# Estimates from a network trained on simulations (not simulated directly)

(001) Bi2 Ca1 S2 Se2 surface in C2/m, #12 | ML-r²SCAN | ionization potential: 5.82 eV
tetragonal Zn3P2(001) grown on monoclinic GdTaO4(001) | ML-r2SCAN+rVV10 with HSE06 band edges (remark: 4f levels left out) | hole barrier from the film into the substrate: 4.69 eV
ordered Hg0.5Cd0.5Br2 in R-3m, #166 | ML-r2SCAN+U+rVV10 | formation energy from the elements: -0.77 eV atom⁻¹
amorphous Si10Sb6S84 | ML-r2SCAN+D3 (remark: a learned potential made the glass) | estimated band gap excluding tail states: 2.22 eV